| compound | functional | remark | result |
|---|---|---|---|
| GaAsP (P fraction 0.0625)/In0.4375Ga0.5625As0.3125P0.6875, strained to Ge (110) | ML-HSE06+SOC | this method failed a lab check | valence band offset of GaAs0.9375P0.0625 with respect to In0.4375Ga0.5625As0.3125P0.6875 0.21 eV |
| InAlAs (In fraction 0.3125)/GaPSb (Sb fraction 0.5625), strained to In0.625Ga0.375As (001) | ML-HSE06+SOC | this method failed a lab check | valence band offset of In0.3125Al0.6875As with respect to GaP0.4375Sb0.5625 -0.64 eV |